Estimates, from a fitted model

For each compound: ML-estimated refractive index n; ML-estimated Debye θ [K]
Ho2TeO2 | 2.56, 275
Ir2CoO4 | 2.59, 345
Hg3BBr9 | 2.03, 99.0
Fe2Sb2Se3O2 | 3.31, 207
tin tetrachloride (SnCl4) | 1.68, 135
GaNaGe3O8 | 1.71, 413
K4BaW3O12 | 1.72, 242
Sr2Tl2Se3O12 | 1.76, 251
W3Re6C2O20 | 2.44, 347
CaLi2S2O8 | 1.54, 447
AlAs0.57P0.43 | 2.89, 435
LiBrO3 | 1.71, 322
Zr0.71Y0.29O1.893 | 2.12, 549
MgH1.3F0.7 | 1.66, 699
Sr2CeTa2N6 | 2.95, 388
cesium hafnium bromide (Cs2HfBr6) | 1.81, 122
TaPrCa2O6 | 2.04, 444
Ca0.85Cd0.15SO4 [Cmcm] | 1.57, 408
YScH3Cl3 | 1.96, 321
Eu4BaSi5O17 | 1.81, 417
Fe0.975Mn0.018Mg0.005Ca0.0018Sr0.0002CO3 [R-3c] | 1.83, 509
FeRbBr4 [P21/c] | 1.91, 122
Cs2CoP4H12C2N14 | 1.68, 328
AlRbSi3O8 | 1.53, 489